Machine-learning estimates, not calculations

ML-predicted HSE06 gives Be on Si's site next to interstitial N in 4H-SiC [P63mc] (remark: shallow levels aren't counted) a E_C − ε(+2/+1) of 3.01 eV.

surrogate HSE06 gives the 1NN complex of the Mn_i defect with a single In atom replacing Si in silicon (remark: shallow levels aren't counted) a transition level below conduction band (+1/0) of 0.3 eV.